Surrogate-model predictions

| Compound | Case | Method | Remark | Result |
|---|---|---|---|---|
| α-quartz SiO2 | complex of one P atom in place of a host Si atom and an extra Be atom between lattice sites at nearest-neighbour separation | ML-estimated HSE06 | shallow levels aren't counted | ε(+3/+1) − E_V 2.76 eV |
| 3C-SiC | nearest-neighbor pair of scandium replacing a silicon atom and a Cl_Si substitution | ML-predicted HSE06 | - | binding energy (attraction positive) for Cl_Si(+3) + Sc_Si(-1) → Cl_Si–Sc_Si(+2) 1.66 eV |
| monoclinic ZrO2 | nearest-neighbor pair of Si substituting for Zr and Cu at a Zr site | surrogate HSE06 | - | binding energy (positive if they attract) (between neutral defects) 1.01 eV |
| Si-I | interstitial Cl atom with substitutional Cu on the Si site as its nearest neighbour | ML-estimated HSE06 | - | charge-neutral pair binding energy 1.97 eV |